Learned estimates of DFT results for known or invented materials (not calculations)

With ML-r2SCAN+rVV10 with HSE06 band edges, we obtain for single-layer MoSe<sub>2</sub> contacted by Ir (110) (remark: this method failed a lab check) a Schottky barrier to the conduction band of 0.89 eV.
With ML-r2SCAN+rVV10 with HSE06 band edges, we obtain for single-layer InSe contacted by Bi (0001) (remark: this method failed a lab check) a Schottky barrier to the conduction band of 0.26 eV.
Calculations on single-layer WSSe (Se side down) contacted by TiTe<sub>2</sub> with ML-r2SCAN+rVV10 with HSE06 band edges (remark: this method failed a lab check) yield a Schottky barrier to the conduction band of 1.63 eV.
Calculations on single-layer SnO contacted by NiAl (110) with ML-r2SCAN+rVV10 with HSE06 band edges (remark: this method failed a lab check) yield a Schottky barrier to the conduction band of 1.41 eV.
Calculations on monolayer MoSi2N4 on Ta2Se with ML-r2SCAN+rVV10 with HSE06 band edges (remark: this method failed a lab check) yield a Schottky barrier to the conduction band of 0.29 eV.
Calculations on single-layer GaTe contacted by Re (0001) with ML-r2SCAN+rVV10 with HSE06 band edges (remark: this method failed a lab check) yield a Schottky barrier to the conduction band of 0.56 eV.
Calculations on single-layer PdSe<sub>2</sub> contacted by Pb (111) with ML-r2SCAN+rVV10 with HSE06 band edges (remark: this method failed a lab check) yield a Schottky barrier to the conduction band of 0.66 eV.
With ML-r2SCAN+rVV10 with HSE06 band edges, we obtain for single-layer SnS contacted by HfN (100) (remark: this method failed a lab check) a Schottky barrier to the conduction band of 0.52 eV.
With ML-r2SCAN+rVV10 with HSE06 band edges, we obtain for single-layer BiOCl contacted by AuIn<sub>2</sub> (111) (remark: this method failed a lab check) a Schottky barrier to the conduction band of -0.29 eV.
With ML-r2SCAN+rVV10 with HSE06 band edges, we obtain for monolayer PbI2 on Re(0001) (remark: this method failed a lab check) a Schottky barrier to the conduction band of -0.09 eV.
Calculations on single-layer PtSe<sub>2</sub> contacted by TiTe<sub>2</sub> with ML-r2SCAN+rVV10 with HSE06 band edges (remark: this method failed a lab check) yield a Schottky barrier to the conduction band of 0.89 eV.
With ML-r2SCAN+rVV10 with HSE06 band edges, we obtain for single-layer arsenene contacted by Ni (111) (remark: this method failed a lab check) a Schottky barrier to the conduction band of 0.86 eV.
Calculations on single-layer α-In<sub>2</sub>Se<sub>3</sub> (tetrahedral In down) contacted by Os (0001) with ML-r2SCAN+rVV10 with HSE06 band edges (remark: this method failed a lab check) yield a Schottky barrier to the conduction band of 0.13 eV.
Calculations on single-layer ZrS<sub>2</sub> contacted by PtTe with ML-r2SCAN+rVV10 with HSE06 band edges (remark: this method failed a lab check) yield a Schottky barrier to the conduction band of 0.29 eV.
With ML-r2SCAN+rVV10 with HSE06 band edges, we obtain for monolayer WSi2N4 on NiAl(110) (remark: this method failed a lab check) a Schottky barrier to the conduction band of 1.64 eV.
With ML-r2SCAN+rVV10 with HSE06 band edges, we obtain for monolayer WSe2 on Ti2CCl2 (remark: this method failed a lab check) a Schottky barrier to the conduction band of 1.25 eV.